Compound & Space group & System & Method & Remark & Result \\
\hline
AlAs0.5625P0.4375/InP, coherently strained to (001)-oriented InP & - & - & ML-HSE06 + SOC & this method failed a lab check & electron barrier from the first layer into the second -0.13 eV \\
triclinic IrO(PO3)·H2O & P-1, No. 2 & - & ML-r2SCAN+U+rVV10 and HSE06 & - & electronic permittivity 3.45 \\
amorphous Mn52Si48 oxynitride with 21% N & - & - & an ML model of a learned potential & - & density 3.29 g/cm³ \\
monoclinic F2 Ga3 Ge2 Li1 O8 & C2/c, No. 15 & Li monovacancy (V_Li) & ML-r2SCAN with HSE06 band edges & further charges may be stable & transition level above valence band (0/-1) 1.39 eV \\
rhombohedral Cd1 Cl1 I1(10-14) surface & R3m, No. 160 & - & ML-r2SCAN+rVV10 & - & surface energy 0.25 J/m2 \\
tetragonal Sr4P2O (001)/β-SiB3 (010) junction & - & - & ML-r2SCAN+rVV10 with HSE06 band edges & - & valence offset (film less substrate) 0.20 eV \\
BaYRhO4 & P212121 & - & ML-DFT-r2SCAN & - & mean linear thermal expansion at 300 K 9.4 ppm/K \\
MnFe5Ga6 & P4/nbm & - & ML-r2SCAN, from the Fermi surface & - & mean plasma frequency 3.15 eV \\
monoclinic Ca1 In3 O13 P3 & P2_1/m, No. 11 & - & ML-r2SCAN+U & - & mean electron mass 0.47 m_e \\
amorphous titanium silicon tantalum oxide (Ti0.57Si0.26Ta0.17O2.085) & - & - & an ML model of a learned potential & - & density 4.16 g/cm³ \\
K2AgSbS4 & Pnn2 & Si on Sb's site, in the growth that favours it most & ML-r2SCAN+rVV10 with HSE06 band edges & further charges may be stable & formation energy with Fermi level in mid gap 0.10 eV \\
monoclinic calcium magnesium fluoride Ca7MgF16 & P2_1, No. 4 & - & ML-HSE06, on the structure from r2SCAN+rVV10 & - & electronic permittivity in HSE06 2.11 \\
orthorhombic gallium germanide Ga5Ge & Cmmm, No. 65 & - & ML-DFT-r2SCAN & - & shear modulus 8.8 GPa \\
monoclinic copper niobium oxide Cu2Nb2O7 & C2/m, No. 12 & - & ML-DFT-r2SCAN & - & static permittivity 13.6 \\
SrMgSn2SeSO2 & P63mc & - & ML-r2SCAN and HSE06 & - & static permittivity 16.6 \\
rhombohedral yttrium cerium nickel boride YCeNi6B(11-20) surface & R3m, No. 160 & - & ML-DFT-r2SCAN & - & surface energy 1.87 J/m2 \\
MoN on InGaAs2 (110) & - & - & ML-DFT-r2SCAN & - & interface energy -2.01 J/m² \\
orthorhombic Ba1 Nb2 S4 Si1 & I222, No. 23 & - & ML-DFT-r2SCAN & - & hole mass 0.71 m_e \\
cubic copper (Cu) & Fm-3m, No. 225 & dilute Ni impurity & ML-DFT-r2SCAN & - & heat of solution from its element 0.08 eV \\
tetragonal HfZr4Fe5 intermetallic & P4/mmm, No. 123 & (001) surface & ML-DFT-r2SCAN & - & work function 3.56 eV \\
cubic Ir (110)/B1 CdO (100) junction, fit 2 & - & - & ML-r2SCAN+rVV10 & this method failed a lab check & work of separation 2.01 J/m² \\
amorphous Se-Ge-Te (38 at.% Ge and 16 at.% Te, balance Se) & - & - & ML-r2SCAN+D3 & a learned potential made the glass & predicted gap without tail states 1.31 eV \\
cubic Se3 Te1 Zn4 & P-43m, No. 215 & Al incorporated on the Zn sublattice (Al_Zn) & ML-r2SCAN+rVV10 with HSE06 band edges & further charges may be stable & transition level above valence band (+1/0) 2.10 eV \\
CaNb2O6 & Pbam & (031) surface, from the bulk band edges & ML-DFT-HSE06 & - & ionization energy 7.76 eV \\
Fm-3m DyH2(111) on Im-3m W(111) & - & - & ML-r2SCAN+rVV10 & this method failed a lab check & work of separation 2.64 J/m² \\
tetragonal gallium aluminum antimonide GaAlSb2 & P-4m2, No. 115 & Sb monovacancy (V_Sb) & ML-r2SCAN+rVV10 with HSE06 band edges & further charges may be stable & transition level above valence band (0/-1) 0.60 eV \\
tetragonal MgF2 (101)/rhombohedral GeTe (11-20) junction & - & - & ML-r2SCAN+rVV10 with HSE06 band edges & - & valence offset (film less substrate) -5.90 eV \\
monolayer GaTe on Ta(111) & - & - & ML-r2SCAN+rVV10 & - & unrelaxed work of separation 4.33 J/m² \\
In0.375Ga0.625As/In0.125Al0.875As on Al0.5Ga0.5As(001) & - & - & ML-HSE06 + SOC & this method failed a lab check & hole barrier from the first layer into the second 0.58 eV \\
amorphous tantalum zirconium titanium hafnium oxide (Ta0.5Zr0.29Ti0.14Hf0.07O2.25) & - & - & ML-DFT-r2SCAN & a learned potential made the glass & static dielectric constant 20.9 \\
hexagonal sodium arsenide (Na3As) & P6_3/mmc, No. 194 & - & ML-HSE06+D3 & - & energy of formation -0.49 eV/atom \\
cubic barium fluoride (BaF2) & Fm-3m, No. 225 & Li in an interstitial position (Li_i) & ML-r2SCAN with HSE06 band edges & further charges may be stable & transition level above valence band (+1/0) 7.84 eV \\